Machine-learning estimates, not calculations

crystal; symmetry; case; functional; remark; transition level below conduction band (+2/+1) [eV]
alpha-quartz SiO₂; P3₂21, #154; pair made of Li incorporated on the Si sublattice and an O monovacancy; estimated HSE06; shallow levels aren't counted; 7.65